Rough figures, taken from calculations and perturbed at random

- ferroelectric orthorhombic hafnium dioxide, Ti_Hf center: approximate DFT-HSE06 transition level above valence band (+1/0) 0.44 eV
- InGaZnO4 (indium gallium zinc oxide) in No. 10, V_O center, an ordered alloy: approximate DFT-HSE06 transition level above valence band (+2/0) 2.24 eV
- α-quartz SiO2 in P3221, C on O's site next to interstitial Na: approximate DFT-HSE06 (remark: C_O–Na_i(+3) may not be converged; C_O–Na_i(+2) may not be converged; the host may rearrange around C_O–Na_i(+3)) transition level above valence band (+3/+2) 0.87 eV
- 4H-carborundum, Cl_C-V_C: approximate DFT-HSE06 transition level above valence band (+3/+2) 1.39 eV
- A-lanthanum(III) oxide, C_La center: approximate DFT-HSE06 (remark: C_La can rearrange into a lower defect; the host may rearrange around C_La(+3)) transition level above valence band (+4/+3) 0.09 eV
- sinoite (disilicon dinitride oxide), B_Si-P_Si: approximate DFT-HSE06 transition level above valence band (+1/0) 0.31 eV
- beta-trisilicon tetranitride, Hf_Si-Si_N: approximate DFT-HSE06 transition level above valence band (+1/0) 3.22 eV
- molybdenite (molybdenum(IV) sulfide) in No. 194, W_Mo-V_S: approximate DFT-HSE06 transition level above valence band (0/-1) 0.63 eV
- GaP (gallium(III) phosphide), Si_Ga-V_Ga: approximate DFT-HSE06 (remark: Si_Ga–v_Ga can rearrange into a lower defect) transition level above valence band (-1/-2) 0.44 eV
- diamond-cubic Ge in Fd-3m, Ga on Ge's site next to N on Ge's site: approximate DFT-HSE06 transition level above valence band (-1/-2) 1 eV
- monoclinic ZrO2 in P21/c, Si on Zr's site: approximate DFT-HSE06 (remark: some electrons of Si_Zr(-2) may be the host's own) transition level above valence band (-1/-2) 4.9 eV
- GaSb (gallium(III) antimonide), Be_Ga-V_Ga: approximate DFT-HSE06 transition level above valence band (-2/-3) 0.46 eV
- GaAs (gallium(III) arsenide), B_Ga-Ga_As: approximate DFT-HSE06 (remark: B_Ga–Ga_As can rearrange into a lower defect; at or just beyond a band edge in HSE06) transition level above valence band (+2/+1) -0.3 eV
- beta-gallia, Al_Ga-Zn_Ga: approximate DFT-HSE06 transition level above valence band (0/-1) 1.58 eV
- argutite (germanium oxide), F_O-Sb_Ge: approximate DFT-HSE06 transition level above valence band (+2/0) 3.45 eV
- alpha-aluminium oxide, Li_Al center: approximate DFT-HSE06 (remark: the host may rearrange around Li_Al(+2); the host may rearrange around Li_Al(+1)) transition level above valence band (+2/+1) 0.23 eV
- InP (indium(III) phosphide), N_P-Zn_In: approximate DFT-HSE06 (remark: at or just beyond a band edge in HSE06) transition level above valence band (0/-1) -0.51 eV
- wurtzite AlN in P63mc, O on N's site next to interstitial N: approximate DFT-HSE06 (remark: O_N–N_i(-2) has rearranged away from the named sites) transition level above valence band (0/-2) 3.52 eV
- GaN (gallium(III) nitride), Fe_Ga-Li_i: approximate DFT-HSE06 transition level above valence band (+1/0) 1.54 eV
- cubic Y2O3 in Ia-3, Ca on Y's site next to Si on Y's site: approximate DFT-HSE06 (remark: the host may rearrange around Ca_Y–Si_Y(+2)) transition level above valence band (+2/+1) 1.25 eV
- tungstenite (tungsten disulphide) in No. 194, V_W-V_W: approximate DFT-HSE06 (remark: the host may rearrange around v_W–v_W(-1)) transition level above valence band (0/-1) 0.27 eV
- rutile SnO2 in P42/mnm, Sb on Sn's site next to Ta on Sn's site: approximate DFT-HSE06 (remark: at or just beyond a band edge in HSE06) transition level above valence band (+2/0) 3.11 eV
- alpha-stannous oxide in No. 129, V_O-V_O: approximate DFT-HSE06 transition level above valence band (+2/0) -0.37 eV
- Si (elemental silicon), Te_Si-O_i: approximate DFT-HSE06 transition level above valence band (+1/0) 1.22 eV
- 2H-WSe2 in P63/mmc, W vacancy: approximate DFT-HSE06 (remark: at or just beyond a band edge in HSE06) transition level above valence band (+1/0) -0.34 eV
- ordered Hf0.5Zr0.5O2 in No. 7, C_O-H_i, an ordered alloy: approximate DFT-HSE06 transition level above valence band (+5/+3) 1.99 eV
- c-boron nitride, V_N-H_i: approximate DFT-HSE06 (remark: v_N–H_i can rearrange into a lower defect) transition level above valence band (+1/0) 3.59 eV
- hafnon (hafnium orthosilicate), Ti_Hf-Y_Hf: approximate DFT-HSE06 transition level above valence band (-1/-2) 4.01 eV
- C (carbon) in No. 227, O_C-O_C: approximate DFT-HSE06 transition level above valence band (+1/0) 2.21 eV
- zircon (ZrSiO4), La_Zr-La_Zr: approximate DFT-HSE06 transition level above valence band (-1/-2) 1.19 eV
- MgO (magnesia), Ti_Mg-H_i: approximate DFT-HSE06 transition level above valence band (+1/0) 4.05 eV
- zinc-blende SiGe in F-43m, Sn on Ge's site next to a vacancy of Si, an ordered alloy: approximate DFT-HSE06 transition level above valence band (-1/-2) 1.06 eV